Rough figures, taken from calculations and perturbed at random

1. Co in P6₃/mmc, Ru–vacancy pair moving on the Co sublattice, hcp: approximate r2SCAN meta-GGA migration barrier (in all three dimensions) 0.61 eV
2. alpha-quartz GeO₂, F–N defect pair (F_O–N_O): approximate HSE06 hybrid DFT (remark: the host may rearrange around F_O–N_O(+3); F_O–N_O(+3) may not be converged; the host may rearrange around N_O(+2)) binding energy (positive if they attract) (F_O(+1) + N_O(+2) → F_O–N_O(+3)) -0.94 eV
3. diamond cubic Si in Fd-3m, C on Si's site next to interstitial C: approximate HSE06 hybrid DFT binding energy (positive if they attract) (between neutral defects) 1.79 eV
4. rhombohedral AlLaO₃ in R-3c, Ca–Ca defect pair (Ca_La–Ca_La): approximate HSE06 hybrid DFT binding energy (positive if they attract) (Ca_La(-1) + Ca_La(0) → Ca_La–Ca_La(-1)) 0.4 eV
5. TiO2 in P42/mnm, La migration by the interstitial mechanism, rutile, charge +3: approximate HSE06 hybrid DFT (remark: The r2SCAN search in the smaller supercell gave a path whose top lies 0.3 eV above this path's highest saddle in that same cell; r2SCAN's barrier changed by -0.38 eV from the smaller supercell to the larger, so it may not be converged in the cell's size; In r2SCAN a form with the displaced host atom further from the guest, or the host further rearranged, lies up to 0.7 eV below the lowest compact form) migration barrier (in all three dimensions) 1.97 eV
6. Cu in Fm-3m, Mg–vacancy pair moving on the Cu sublattice, fcc: approximate r2SCAN meta-GGA migration barrier (in all three dimensions) 1.09 eV
7. sapphire (Al₂O₃), C–C defect pair (C_Al–C_Al): approximate HSE06 hybrid DFT (remark: the host may rearrange around C_Al–C_Al(0); C_Al–C_Al(0) may not be converged) transition level above valence band (+2/0) 3.22 eV
8. α-OSn, vacancy–H defect pair (V_Sn–Hᵢ): approximate HSE06 hybrid DFT binding energy (positive if they attract) (v_Sn(-2) + H_i(+1) → v_Sn–H_i(-1)) 1.72 eV
9. 4H-CSi in P6₃mc, Cl–N defect pair (Cl_C–N_C): approximate HSE06 hybrid DFT transition level above valence band (0/-1) 3.08 eV
10. BN in P6₃/mmc, Oᵢ migration, hexagonal, q=0: approximate r2SCAN meta-GGA migration barrier (within the (0 0 1) plane) 0.83 eV
11. InGaZnO4 in P2/m, Si on Ga's site next to Sn on Ga's site, an ordered alloy: approximate HSE06 hybrid DFT binding energy (positive if they attract) (Fermi level at the valence band's top) -0.12 eV
12. bixbyite In₂O₃, N–H defect pair (N_O–Hᵢ): approximate HSE06 hybrid DFT transition level above valence band (+3/0) 1.25 eV
13. monoclinic O₂Zr, Ti–vacancy defect pair (Ti_Zr–V_Zr): approximate HSE06 hybrid DFT (remark: some electrons of Ti_Zr–v_Zr(-5) may be the host's own; Ti_Zr–v_Zr(-5) may not be converged; Ti_Zr–v_Zr can rearrange into a lower defect; v_Zr can rearrange into a lower defect) binding energy (positive if they attract) (Ti_Zr(-1) + v_Zr(-4) → Ti_Zr–v_Zr(-5)) -0.43 eV
14. HfO₄Zr in Pc, Al–Ti defect pair (Al_Hf–Ti_Hf), an ordered alloy: approximate HSE06 hybrid DFT (remark: Al_Hf–Ti_Hf(+1) can rearrange into a lower defect; Al_Hf–Ti_Hf can rearrange into a lower defect; the host may rearrange around Al_Hf–Ti_Hf(+1)) transition level above valence band (+1/0) 0.17 eV
15. A-La₂O₃, Hf–N defect pair (Hf_La–N_O): approximate HSE06 hybrid DFT (remark: a level of Hf_La–N_O(-1) may be missing) transition level below conduction band (0/-1) 0.41 eV
16. monoclinic HfO₂ in P2₁/c, Sn–N defect pair (Sn_Hf–Nᵢ): approximate HSE06 hybrid DFT (remark: N_i can rearrange into a lower defect) binding energy (positive if they attract) (between neutral defects) 0.11 eV
17. wurtzite GaN in P6₃mc, Be–Mn defect pair (Be_Ga–Mn_Ga): approximate HSE06 hybrid DFT binding energy (positive if they attract) (Be_Ga(-1) + Mn_Ga(0) → Be_Ga–Mn_Ga(-1)) 0.09 eV
18. MgO in Fm-3m, F–vacancy pair moving on the O sublattice, rock-salt, q=+3: approximate r2SCAN meta-GGA (remark: The guest and the vacancy have formal charges of one sign, so they may repel, and be kept together only by the definition) migration barrier (in all three dimensions) 1.53 eV
19. ZrSiO4 in I41/amd, vacancy of O next to interstitial H: approximate HSE06 hybrid DFT (remark: the atom fills the vacancy) binding energy (positive if they attract) (Fermi level at mid-gap) 2.13 eV
20. zinc-blende AsGa in F-43m, In–S defect pair (In_Ga–S_As): approximate HSE06 hybrid DFT binding energy (positive if they attract) (between neutral defects) 0.23 eV
21. C in Fd-3m, vacancy–H defect pair (V_C–Hᵢ): approximate HSE06 hybrid DFT (remark: v_C–H_i(-3) may not be converged) binding energy (positive if they attract) (v_C(-2) + H_i(-1) → v_C–H_i(-3)) 5 eV
22. B3 AlAs, O–vacancy defect pair (O_As–V_As): approximate HSE06 hybrid DFT (remark: the host may rearrange around O_As–v_As(+2); O_As–v_As can rearrange into a lower defect) binding energy (positive if they attract) (O_As(+1) + v_As(+1) → O_As–v_As(+2)) 0.72 eV
23. zinc-blende CdTe in F-43m, Ag–vacancy defect pair (Ag_Cd–V_Te): approximate HSE06 hybrid DFT binding energy (positive if they attract) (between neutral defects) 1.06 eV
24. tetragonal O₃SrTi in I4/mcm, F–Nb defect pair (F_O–Nb_Ti): approximate HSE06 hybrid DFT (remark: sensitive to the host's soft mode; the perfect host can distort, which the reference lacks) binding energy (positive if they attract) (between neutral defects) -0.26 eV